compound	functional	remark	work per unit area to separate the interface without relaxation [J/m^2]
CrCu in contact with a-HfO$_2$	ML-r²SCAN	a learned potential made the glass	1.61
crystalline Ni$_3$Pt in contact with a-Al$_2$O$_3$	ML-r²SCAN	a learned potential made the glass	1.29
crystalline Ir$_3$Tc in contact with a-SiO$_2$	ML-r²SCAN	a learned potential made the glass	0.74
crystalline TaTl on amorphous ZrO2 with 2 O/nm² between them	ML-r²SCAN	a learned potential made the glass	2.53